Surrogate-model predictions

The nearest-neighbour configuration of Fe at a site normally held by Al and Li substituting for Al in wurtzite AlN was studied in ML-estimated HSE06 (remark: shallow levels aren't counted), where its transition level for -2/-3 relative to the VBM equals 4.64 eV.
Within surrogate HSE06, substitutional Cu on the Si site in the first coordination shell of one B atom in place of a host Si atom in 4H-SiC [P63mc] (remark: shallow levels aren't counted) is found to have a transition level above valence band (0/-1) of 0.54 eV.
Within ML-predicted HSE06, Ge on Si's site next to Sr on Si's site in α-quartz SiO2 [P3221] (remark: shallow levels aren't counted) is found to have a location of ε(+1/0) above the valence band edge of 1.25 eV.
One Cu atom in place of a host Hf atom and Ca occupying one Hf site side by side in m-HfO2 was studied in ML-HSE06 (remark: shallow levels aren't counted), where its thermodynamic 0/-1 level above the valence band equals 0.83 eV.